Estimated by a model fitted to DFT

Task: estimate the ML-estimated HSE06 result for the Ga_Si-V_C complex in 3C-SiC.
Answer: binding energy (positive if they attract) (Fermi level at mid-gap) 1.83 eV

Q: What does ML-predicted HSE06 give for Te at a site normally held by O in the first coordination shell of the La-on-Hf substitution in HfO2 in Pca21?
A: The binding energy (positive if they attract) (La_Hf(-1) + Te_O(+6) → La_Hf–Te_O(+5)) is 1.67 eV.

Q: What does ML-HSE06 give for the nearest-neighbour configuration of the O interstitial and the O_i defect in wurtzite GaN (remark: shallow levels aren't counted)?
A: The transition level above valence band (+2/+1) is 0.32 eV.

Q: What does ML-predicted HSE06 give for a nearest-neighbor pair of a nickel atom at an interstitial site and strontium on the aluminum site in theta-Al2O3 in C2/m (remark: shallow levels aren't counted)?
A: The energy of the +1/0 transition above the valence band top is 2.9 eV.

Task: estimate the estimated HSE06 result for the Si_In-F_i complex in cubic InP in F-43m.
Answer: fixed-charge binding energy (q = 0) 0.5 eV

Q: What does ML-HSE06 give for the Si_Ga-Cr_i pair in monoclinic Ga2O3 (remark: shallow levels aren't counted)?
A: The location of ε(+2/+1) above the valence band edge is 3.34 eV.